Estimates, from a fitted model

For each compound: ML-estimated static permittivity; ML-estimated volume per atom [Å³]; ML-estimated indentation hardness [HV]
Nb4La2Ca3O16 is 34.7, 13.30, 594
NiBa2SeO6 is 12.1, 13.76, 595
Ca3LaDy2Nb5O20 is 23.0, 12.94, 633
Sn2CeO6 is 17.3, 12.89, 926
Y0.8Yb0.2F3 is 9.4, 12.58, 433
Sn3Mg3La8S21 is 17.5, 23.4, 372
Cs0.1K0.9Br is 4.85, 37.3, 8.4
Sc2BaS4 is 16.1, 22.8, 369
MnMgLu2O6 is 16.9, 10.80, 1250
CaP4O8 is 6.5, 14.37, 567
PbB2O3F1.9H0.1 is 13.8, 10.68, 487
Be2Y2SiSe7 is 11.8, 22.3, 412
AgBr7NdRb3 is 8.6, 35.1, 68
Fe2BaB2O7 is 11.7, 12.00, 754
AgI3Br6 is 7.2, 36.2, 71
NdCl0.99S0.01O is 12.3, 18.30, 280
WGdRbSO8 is 9.5, 14.55, 362
I4C5 is 5.2, 25.2, 167
La3WBr3Se6 is 15.9, 27.1, 222
Pb0.7Sn0.3S is 166, 25.6, 71
Zn4Ho6O13 is 13.2, 13.63, 797
RuCO4 is 10.2, 11.07, 838
Ta2MgHf2SrO11 is 25.3, 12.52, 1059
Ba2Tb0.9Eu0.1NbCe0.018O6.04 (space group I4/m, tetragonal) is 42.1, 15.18, 744
PbTi0.86Sn0.14O3 (space group P4mm, tetragonal) is 176, 12.97, 472
W2Cs2O7 is 17.2, 17.43, 328
Ca0.96Sr0.04Co0.92Al0.16Si1.92O6 is 8.4, 11.15, 913
Ba2Yb0.98Ho0.02NbCe0.018O6.036 is 34.4, 14.75, 849
W3Bi2O12 is 32.7, 13.65, 453
Y2SrCa3Sb2S12 (space group R3, rhombohedral) is 18.5, 24.0, 229
Ta2HfZnO8 is 23.7, 11.48, 943
GaTiSmO5 is 26.1, 12.19, 868